Estimates, from a fitted model

For each compound: ML-estimated band gap [eV]; ML-estimated ΔH_f [eV/atom]
Sr4Bi2As4Se6O7: 1.5 -1.56
Mg2.91S0.09P2: 2.0 -0.86
Ga2Te2.76S0.24: 1.2 -0.56
In4Sb0.02As2.98P: 0.58 -0.31
DyB(SbO4)2: 3.5 -2.36
Ir1.5Ga0.5S3: 1.5 -0.58
AgBS2: 3.4 -0.36
CsLi6Fe2H13: 2.4 -0.35
Tl2In2TeS3: 1.9 -0.55
Sn0.5Ca0.5S: 1.6 -1.45
NdTlS2: 2.1 -1.65
Al0.22Ga0.78N: 3.9 -0.94
BBeAsO: 2.0 -1.22
CuAuS4: 0.9 -0.12
BiIn6Te10: 0.79 -0.37
SbH56S24Br9N4: 2.8 -0.31
CdSr0.25C1.75N2: 4.9 0.06
PbI4 (Pa-3): 1.6 -0.32
Li2O3Se: 5.3 -1.77
AlC0.06N0.94: 5.8 -1.57
CsPbBr1.6Cl1.4: 2.6 -1.54
CuAlSiTe4: 1.4 -0.34
Li6Cu(TeO5)2: 2.8 -1.83
KBi3S4.25Se0.75: 0.8 -0.55
TiAs2PbO8 (C2/c): 3.1 -1.89
Pb0.99Sr0.01TiO3: 3.6 -2.53
Ba2HoAsTe5: 1.0 -1.36
Mg2Os2O7: 0.16 -1.82
ZnCd2Cl6: 5.5 -1.37
LiTlPbS3: 1.4 -0.59
Ga6Mo6W2S25: 1.2 -0.85
CsIn5Hg4Te12: 1.1 -0.39